Estimates for ideal, clean interfaces

CrB-type NiB (111) on β-Mo$_2$N (001) / ML-r2SCAN+rVV10 / interface separation energy: 3.36 J m-2
interface between Pd (001) and LaInO$_3$ (010) / ML-r2SCAN+rVV10 (remark: this method failed a lab check: a work of adhesion's change between two substrates) / work of interfacial separation per unit area: 2.06 J m-2
interface between Al$_3$Sc (111) and C54-structured TiSi$_2$ (010) / ML-r2SCAN+rVV10 (remark: this method has passed no lab check, and failed one on pairs that react) / work of interfacial separation per unit area: 2.68 J m-2
hexagonal Cd (10-11) on cubic Ti$_2$C (100) / ML-r2SCAN+rVV10 / interface separation energy: 2.33 J m-2
cementite-type Cr$_3$C (010) on hexagonal Ni$_3$N (0001) / ML-r2SCAN+rVV10 / interface separation energy: 5.66 J m-2
Mo(110) on LiYF4(101) (scheelite structure) / ML-r2SCAN+rVV10 (remark: this method failed a lab check: a work of adhesion's change between two substrates) / work of interfacial separation per unit area: 0.57 J m-2
sillenite Bi$_{12}$GeO$_{20}$ (100) on rock-salt NaI (100) / ML-r2SCAN+rVV10 / interface separation energy: 0.43 J m-2
cubic SrTiO$_3$ (110) on cubic InSb (110) / ML-r2SCAN+rVV10 / interface separation energy: 0.55 J m-2
M'-GdTaO$_4$ (001) on cubic Ge (110) / ML-r2SCAN+rVV10 / interface separation energy: 0.88 J m-2
Fm-3m BaO(100) on Fm-3m K2Te(110) / ML-r2SCAN+rVV10 / interface separation energy: 0.33 J m-2
monoclinic Ni$_3$Sn$_4$ (001) on cubic GaAs (100) / ML-r2SCAN+rVV10 (remark: this method failed a lab check: work of separation) / interface separation energy: 1.26 J m-2
interface between Ce (111) and Sc-ended ScB$_2$ (11−21) / ML-r2SCAN+rVV10 (remark: this method has passed no lab check, and failed one on pairs that react) / work of interfacial separation per unit area: 2.12 J m-2